# Output of a DFT surrogate for known or invented materials (not calculations)

compound; symmetry; system; theory; result
ZrIn2Ga; I4/mmm; (001) surface; ML-r2SCAN meta-GGA; work function 4.05 eV
(111) Zr8CoRuRh2 surface; P4/mmm; -; ML-r2SCAN meta-GGA; Ead of F using r²SCAN -2.85 eV